# Learned estimates of DFT results for real and hypothetical materials

[ML-r2SCAN] Ni₂GeSe₃ [Imm2, no. 44]: predicted VBM–CBM gap = 0.0 eV
[ML-r2SCAN] Ca12La20ICl3 [P63/mmc]: predicted VBM–CBM gap = 0.0 eV
[ML-r2SCAN] Zr₂Nb₇Cu₁₄RuRh₇ [I4/mmm, no. 139]: predicted VBM–CBM gap = 0.0 eV
[ML-r²SCAN+rVV10] ZnMnFe₄O₈ [F4̄3m, no. 216]: predicted VBM–CBM gap = 0.5 eV
[ML-r2SCAN] CaTaRhGe₂ [C2/m, no. 12]: predicted VBM–CBM gap = 0.0 eV
[ML-r²SCAN+U] LiCrSr₂O₅(OH) [P1̄, no. 2]: predicted VBM–CBM gap = 2.8 eV
[ML-r2SCAN] ThFe₃Co₂ [R3̄m, no. 166]: predicted VBM–CBM gap = 0.0 eV
[ML-r2SCAN] La₆Ga₁₂Pd₂Ru₃Pt [Fmm2, no. 42]: predicted VBM–CBM gap = 0.0 eV
[ML-PBEsol] Sr₃Ti₃Si₂Ge [Cmm2, no. 35]: predicted VBM–CBM gap = 0.0 eV
[ML-r²SCAN+rVV10] Pb₅Ir₃₂Ge₄ [P4mm, no. 99]: predicted VBM–CBM gap = 0.0 eV
[ML-r2SCAN] Sr₄BaO₅ [Fmmm, no. 69]: predicted VBM–CBM gap = 3.3 eV
[ML-r²SCAN+rVV10] C10H17NAl3 [P-4]: predicted VBM–CBM gap = 2.9 eV
[ML-r²SCAN+rVV10] ThSnSeO₃ [Pmn2₁, no. 31]: predicted VBM–CBM gap = 0.9 eV
[ML-r2SCAN] Ta₂AgPd₄O₁₁ [Imm2, no. 44]: predicted VBM–CBM gap = 0.0 eV
[ML-r²SCAN+rVV10] Pr₂GaTe [Cmcm, no. 63] (remark: 4f levels left out): predicted VBM–CBM gap = 0.0 eV
[ML-r²SCAN+U] BaNi₄O₈ [P1̄, no. 2]: predicted VBM–CBM gap = 0.6 eV
[ML-r2SCAN] Ho₂TeS₂ [Immm, no. 71] (remark: 4f levels left out): predicted VBM–CBM gap = 2.1 eV
[ML-r²SCANh] LiYTaCu₂O₇ [C2/c, no. 15]: predicted VBM–CBM gap = 1.3 eV
[ML-r2SCAN] AuAgAl₃ [I4̄m2, no. 119]: predicted VBM–CBM gap = 0.0 eV
[ML-r²SCAN+rVV10] LuI₂Cl [C2/m, no. 12]: predicted VBM–CBM gap = 3.4 eV
[ML-r²SCAN+rVV10] CsAgBi₂O₄ [C2/m, no. 12]: predicted VBM–CBM gap = 2.2 eV
[ML-r2SCAN] CoCuIn₄ [P4/mmm, no. 123]: predicted VBM–CBM gap = 0.0 eV
[ML-r²SCAN+rVV10] Cs2ReCl5F [I4mm]: predicted VBM–CBM gap = 1.9 eV
[ML-r2SCAN] Sc₃Rh₈Al [R3m, no. 160]: predicted VBM–CBM gap = 0.0 eV
[ML-r2SCAN] La3RhIn5 [P-62m]: predicted VBM–CBM gap = 0.0 eV
[ML-r2SCAN] LaNiPt4 [P6/mmm]: predicted VBM–CBM gap = 0.0 eV
[ML-r²SCAN+rVV10] LiAl₂PN₄ [Pmn2₁, no. 31]: predicted VBM–CBM gap = 5.0 eV
[ML-r²SCAN+rVV10] La₆Sb₃As₂Te [P4mm, no. 99]: predicted VBM–CBM gap = 0.0 eV
[ML-r2SCAN] Sc3CoSn [P63/mmc]: predicted VBM–CBM gap = 0.0 eV
[ML-r2SCAN] Si₃Ta₃N₄ [C2/m, no. 12]: predicted VBM–CBM gap = 0.0 eV
[ML-r2SCAN] Sr2HgTeO6 [P21/c]: predicted VBM–CBM gap = 1.4 eV
[ML-r2SCAN] SrBMgTaO₆ [R3, no. 146]: predicted VBM–CBM gap = 4.8 eV